Rough figures, taken from calculations and perturbed at random.

Approximate r2SCAN meta-GGA puts the energy barrier for three-dimensional migration for interstitial Sb diffusion in diamond-cubic C (+1 charge state, unpaired electrons: 2) (remark: The final single points moved r2SCAN's barrier by +0.16 eV, so it depends on the k-points, or on which electronic state a run finds; If the spin changes on the way, to 0 unpaired electrons, the barrier in r2SCAN could be as low as 5.20 eV; If the spin changes on the way, to 0 unpaired electrons, the barrier in HSE06 could be as low as 5.27 eV) at about 6.59 eV.
Note that the approximate HSE06 hybrid DFT barrier to migration along the (0 0 1) plane for H migration by the interstitial mechanism in WS2 (P63/mmc, bulk 2H, charge -1) (remark: r2SCAN's barrier changed by -0.10 eV from the smaller supercell to the larger, so it may not be converged in the cell's size) is about 0.61 eV.
With approximate r2SCAN meta-GGA, the energy barrier for three-dimensional migration for interstitial Mn diffusion in zinc-blende GaAs (+2 charge state, unpaired electrons: 5) is about 1.03 eV.
Evaluating the migration barrier along [0 0 1] for interstitial Ni diffusion in zircon-type ZrSiO4 (neutral) with approximate r2SCAN meta-GGA gives 0.31 eV.
As for S migration by the interstitial mechanism in TiO2 (I41/amd, anatase, charge +2), the energy barrier for three-dimensional migration with approximate HSE06 hybrid DFT comes out at 0.95 eV.
The approximate r2SCAN meta-GGA data give the energy barrier for three-dimensional migration for diffusion of O-site Cl via O vacancies in rutile GeO2 (+1 charge state) as about 4.38 eV.
Question: For interstitial In diffusion in zircon-type ZrSiO4 (+3 charge state), what is the migration barrier along [0 0 1] in approximate HSE06 hybrid DFT? Answer: about 0.31 eV.
For a system consisting of interstitial Zn diffusion in monoclinic ZrO2 (neutral), the approximate HSE06 hybrid DFT migration energy along at least the [0 1 0] direction is 2.55 eV.
The approximate r2SCAN meta-GGA functional places the energy barrier for three-dimensional migration for Hf migration by the interstitial mechanism in LaAlO3 (R-3c, rhombohedral, charge +2, unpaired electrons: 2) (remark: In HSE06 the form with 0 unpaired electrons is 0.05 eV lower, and its own barrier is 2.66 eV) at 2.38 eV.
The approximate HSE06 hybrid DFT data give the energy barrier for three-dimensional migration for interstitial As diffusion in zinc-blende GaP (+1 charge state) as about 1.36 eV.
The approximate r2SCAN meta-GGA prediction for the migration barrier along [1 0 0] of Ca migration by the interstitial mechanism in HfZrO4 (Pc, ordered ferroelectric, charge +2) (remark: r2SCAN's barrier changed by +0.34 eV from the smaller supercell to the larger, so it may not be converged in the cell's size) is about 1.94 eV.
